Surrogate-model predictions

| formula | space group | system | method | remark | result |
|---|---|---|---|---|---|
| hexagonal BeO (beryllium monoxide) | #186 | interstitial carbon (Cᵢ) diffusion, wurtzite, net charge 0 | surrogate HSE | - | migration barrier 1.68 eV |
| tetragonal SrTiO3 | I4/mcm | Sn on Ti's site next to a vacancy of Ti | ML-predicted HSE | - | binding energy of the complex (Sn_Ti (q = 0) + Vac_Ti (q = -4) ⇌ (Sn_Ti-Vac_Ti) (q = -4), positive if bound) -0.11 eV |
| wurtzite aluminium nitride | #186 | (Naᵢ + Te_N) complex | ML-estimated HSE | shallow levels aren't counted | (2+/0) charge transition level below the CBM 1.01 eV |
| monoclinic HfZrO₄ (hafnium zirconate) | #7 | (Vac_Hf + Sc_Hf) complex, ordered mixed crystal | surrogate HSE | - | binding energy of the complex (EF = Ev + Eg/2, positive if bound) -0.49 eV |
| θ-aluminum(III) oxide | #12 | (Liᵢ + C_Al) complex | ML-HSE | - | binding energy of the complex (p-type limit, EF = Ev, positive if bound) -0.12 eV |
| sinoite (disilicon dinitride oxide) | - | (Beᵢ + S_N) complex | ML-estimated HSE | shallow levels aren't counted | (+/-) charge transition level above the VBM 5.09 eV |
| α-calcium difluoride | - | (Te_F + Mo_Ca) complex | ML-predicted HSE | shallow levels aren't counted | (0/-) charge transition level above the VBM 6.68 eV |
| cubic indium monophosphide | #216 | (Mo_In + Ba_In) complex | estimated HSE | - | binding energy of the complex (Ba_In (q = -1) + Mo_In (q = +1) ⇌ (Ba_In-Mo_In) (q = 0), positive if bound) 0.53 eV |
| rhombohedral perovskite lanthanum aluminium oxide | - | (Mo_La + Mg_La) complex | ML-predicted HSE | - | binding energy of the complex (neutral pair from neutral constituents, positive if bound) 3.3 eV |
| cubic In₂O₃ (diindium trioxide) | #206 | interstitial cobalt (Coᵢ) diffusion, bixbyite, net charge 0 | surrogate HSE | - | migration barrier 0.56 eV |
| 2H-MoS2 | P63/mmc | Li on Mo's site next to interstitial Li | ML-predicted HSE | - | binding energy of the complex (n-type limit, EF = Ec, positive if bound) 1.73 eV |
| diamond cubic elemental silicon | - | (Mnᵢ + Al_Si) complex | ML-predicted HSE | - | binding energy of the complex (p-type limit, EF = Ev, positive if bound) 1.2 eV |
| orthorhombic HfO₂ (hafnium(IV) oxide) | #29 | interstitial yttrium (Yᵢ) diffusion, polar orthorhombic, triply positive | surrogate HSE | - | migration barrier 2.56 eV |
| tetragonal ZrO₂ (zirconium(IV) oxide) | #137 | diffusion of the C_Zr-Vac_Zr complex, tetragonal, net charge -4 | surrogate r²SCAN | - | migration barrier 2.87 eV |
| cubic yttrium sesquioxide | - | (Zn_Y + Cl_O) complex | estimated HSE | - | binding energy of the complex (Cl_O (q = +1) + Zn_Y (q = 0) ⇌ (Cl_O-Zn_Y) (q = +1), positive if bound) 1.4 eV |
| Cu2O | Pn-3m | B on Cu's site next to Si on Cu's site | ML-predicted HSE | - | binding energy of the complex (B_Cu (q = +1) + Si_Cu (q = +1) ⇌ (B_Cu-Si_Cu) (q = +2), positive if bound) -0.19 eV |
| tetragonal HfSiO₄ (hafnium(IV) silicate) | #141 | (W_Si + N_O) complex | ML-HSE | shallow levels aren't counted | (2-/3-) charge transition level below the CBM 0.45 eV |
| 3C-SiC | F-43m | Au on C's site next to C on Si's site | ML-HSE | shallow levels aren't counted | (+/0) charge transition level above the VBM 0.82 eV |
| α-germanium | - | (Be_Ge + B_Ge) complex | estimated HSE | - | binding energy of the complex (EF = Ev + Eg/2, positive if bound) -0.87 eV |
| quartz-type germanium(IV) oxide | - | (Hᵢ + Na_Ge) complex | ML-predicted HSE | - | binding energy of the complex (n-type limit, EF = Ec, positive if bound) 1.94 eV |
| zinc-blende SiGe | - | vanadium at an interstitial site neighboring an antimony atom occupying a silicon lattice site, ordered mixed crystal | ML-estimated HSE | - | binding energy of the complex (neutral pair from neutral constituents, positive if bound) 0.37 eV |
| beta-Si3N4 | P63/m | C on Si's site next to Sc on Si's site | ML-predicted HSE | shallow levels aren't counted | (2-/3-) charge transition level above the VBM 4.73 eV |
| wurtzite gallium mononitride | #186 | (Cd_Ga + As_Ga) complex | estimated HSE | - | binding energy of the complex (As_Ga (q = 0) + Cd_Ga (q = -1) ⇌ (As_Ga-Cd_Ga) (q = -1), positive if bound) 0.25 eV |
| hexagonal lanthanum sesquioxide | #164 | (Y_La + Mo_La) complex | ML-HSE | shallow levels aren't counted | (0/-) charge transition level above the VBM 4.34 eV |